- BaMgZnF₆ in P3̄1c, #163: ML-r2SCAN+U and HSE06 static dielectric constant 7.6
- NaAlHf₂O₆ in R3, #146: ML-PBE0 static dielectric constant 15.1
- BaSrAsI in R3m, #160: ML-r2SCAN+rVV10 and HSE06 static dielectric constant 12.0
- ordered Cd₀.₅Hg₀.₅AgB₃O₆ in P2, #3: ML-r2SCAN meta-GGA static dielectric constant 8.6
- aluminum arsenate (AlAsO₄) in P2₁/c, #14: ML-r2SCAN+rVV10, with HSE06's ε∞ static dielectric constant 9.8
- LiPbP3O9 in P-1: ML-r2SCAN meta-GGA static dielectric constant 10.9
- MgV₂O₂F₆ in P1, #1: ML-r2SCAN+U and HSE06 static dielectric constant 6.7
- MnAlCOF₄ in P1̄, #2: ML-r2SCAN and r2SCAN+rVV10 static dielectric constant 5.63
- LuZrO₄ in P2/c, #13: ML-HSE06 hybrid DFT static dielectric constant 18.8
- sodium hexafluorohafnate (Na₂HfF₆) in P2₁/m, #11: ML-r2SCAN and HSE06 static dielectric constant 7.9
- Y₈O₁₀(O₂)F₂ in P6₃/mmc, #194: ML-r2SCAN and HSE06 static dielectric constant 19.6
- Sb₆Te₁₂H₆PtPb₅ in Fm3̄m, #225: ML-r2SCAN meta-GGA static dielectric constant 103
- Sr₂MgZr₂In₂O₁₀ in C2/c, #15: ML-r2SCANh static dielectric constant 17.1
- CaIn2Te2Se2 in Cccm: ML-r2SCAN and r2SCAN+rVV10 static dielectric constant 16.7
- BaCu₃P₄F₂₈ in P3̄, #147: ML-r2SCAN meta-GGA static dielectric constant 5.41
- In₃Sn₃ReSi₂O₉ in R3m, #160: ML-r2SCAN meta-GGA static dielectric constant 21.0
- Tl₂Cr₂Se₅ in P2₁2₁2₁, #19: ML-r2SCAN and r2SCAN+rVV10 static dielectric constant 23.7
- SrCaAgF5 in R-3m: ML-r2SCAN meta-GGA static dielectric constant 8.6
- Rb2MgCdCl6 in R-3m: ML-r2SCAN+rVV10 and PBEsol+U static dielectric constant 8.3
- Fe₃TeI₅Br₈ in P1, #1: ML-r2SCAN+U and HSE06 static dielectric constant 7.5
- Pr₂SeS₂ in R3̄m, #166: ML-r2SCAN and r2SCAN+rVV10 static dielectric constant 15.0
- ordered GaTa₀.₁₂₅Nb₀.₈₇₅O₄ in Cm, #8: ML-r2SCAN meta-GGA static dielectric constant 17.2
- calcium metatantalate (CaTa₂O₆) in Pbcn, #60: ML-r2SCAN+U, with HSE06's ε∞ static dielectric constant 16.6
- TiGeO4 in I41/amd: ML-r2SCAN meta-GGA static dielectric constant 40.5